Surrogate-model predictions

{"compound": "monoclinic TaSb2(20-1) with an orthorhombic HfSi2(001) overlayer", "method": "estimated r²SCAN+rVV10", "work of separation [J/m2]": 1.84}